Sn$_{2}$MgRh$_{3}$Sb$_{4}$ (space group P-4m2, tetragonal) / ML-r2SCAN / cohesive energy E$_{c}$ including the spin-orbit interaction: 3.74 eV/atom
Ra$_{2}$ScWO$_{6}$ (space group R-3m, rhombohedral) / ML-r²SCAN+U shifted to the HSE06 gap / estimated blueshift of the absorption onset from the bandgap: 0.282 eV
GaP$_{3}$N$_{6}$ (space group Pna2$_{1}$, orthorhombic) / ML-HSE06 / estimated smallest direct gap: 5.15 eV
Ca$_{2}$ZrPt$_{4}$Ga$_{3}$ (space group Pmmm, orthorhombic) / ML-r2SCAN / cohesive energy E$_{c}$ including the spin-orbit interaction: 4.83 eV/atom